We used a machine-learned model to estimate what the named method would give for every value below; these are not calculations or measurements. Some random noise has been added.

Turning to Ge (Fd-3m) with substitutional Mg on the Ge site sitting right next to In at a site normally held by Ge, the estimated HSE06 neutral-state binding energy amounts to 0.7 eV.
Next is Sn at a site normally held by Ge with an extra Nb atom between lattice sites as its nearest neighbour in Ge (Fd-3m) (remark: all defects neutral), where estimated HSE06 puts the defect-defect binding energy at about 0.3 eV.
Q: What is the estimated HSE06 pair stabilization energy (energy saved by combining two neutral defects into a neutral complex) for one Ti atom in an interstitial position and substitutional Mo on the Si site side by side in silicon? A: 2.53 eV.
According to estimated HSE06, the neutral-pair binding energy (positive when the pair is more stable than its separate neutral parts) for Ga occupying one Ge site with S at an interstitial site as its nearest neighbour in SiGe (F-43m) equals about 0.3 eV.
At the estimated HSE06 level, the binding energy (drop in energy from two distant neutral defects to one neutral pair) for Mn occupying one Ge site next to Au on the Ge sublattice in SiGe, ordered as zinc blende (the real alloy is random) is 0.8 eV.
Using estimated HSE06, we find that the neutral-pair binding energy (positive when the pair is more stable than its separate neutral parts) for the Y-on-Si substitution and an extra Zr atom between lattice sites on neighbouring sites in SiGe (F-43m) is 1.9 eV.
When Au at an interstitial site next to interstitial F in SiGe is treated with estimated HSE06, the binding energy (drop in energy from two distant neutral defects to one neutral pair) is 1.37 eV.
What does estimated HSE06 give for the interstitial binding energy (relative to the existing neutral cluster and a distant neutral interstitial, positive if bound) of the defect in silicon made by adding Ti at an interstitial site to a vacancy with one Zn on neighbouring lattice sites? about 2.9 eV.
The table lists the estimated HSE06 defect-defect binding energy for the Hf interstitial as a nearest neighbour of a substitutional P atom in Ge (Fd-3m) (remark: all defects neutral) as 0.7 eV.
The estimated HSE06 number for the sequential binding energy (energy with which the preformed neutral cluster holds one further neutral interstitial) of a monovacancy with two Mg substituted in its first shell in Ge with an interstitial Ta atom attached is 1.99 eV.
If you need the binding energy (cost of moving the two defects far apart, all species neutral) for the nearest-neighbour pair of Sn substituting for Si and one Fe atom in place of a host Ge atom in SiGe, ordered as zinc blende (the real alloy is random), estimated HSE06 gives 0.1 eV.
Checked the estimated HSE06 pair stabilization energy (energy saved by combining two neutral defects into a neutral complex) for an extra Li atom between lattice sites and In occupying one Si site on neighbouring sites in SiGe, ordered as zinc blende (the real alloy is random) and got 1.5 eV.
Entry for the defect in Ge (Fd-3m) made by adding one Zn atom in an interstitial position to a vacancy decorated with two Ga on adjacent substitutional sites: estimated HSE06 capture energy (drop in energy on adding one neutral interstitial to the neutral cluster) = about 3.79 eV.
In the case of the As_Si substitutional defect as a nearest neighbour of the Cu_Si substitutional defect in Si, the pairing energy (isolated neutral defects minus neutral pair, positive if bound) from estimated HSE06 is 2.1 eV.
The estimated HSE06 value of the pair binding energy (energy of the isolated neutral defects minus that of the neutral pair) for SiGe (F-43m) with the Mn_i defect sitting right next to a single Au atom replacing Ge is 1.4 eV.
Within the estimated HSE06 approximation, the neutral binding energy (referenced to the two isolated neutral defects, positive if pairing is favoured) for a substitutional Cl atom with Sn substituting for Si as its nearest neighbour in Si (Fd-3m) takes the value 0.9 eV.
For a complex of a single Pd atom replacing Ge and an interstitial B atom at nearest-neighbour separation in germanium, the estimated HSE06 binding energy (energy released when two neutral defects form a neutral pair) is 3.1 eV.
Note on a complex of an extra Hf atom between lattice sites and an interstitial Hf atom at nearest-neighbour separation in SiGe, ordered as zinc blende (the real alloy is random): neutral-pair binding energy with estimated HSE06 is 1.5 eV.
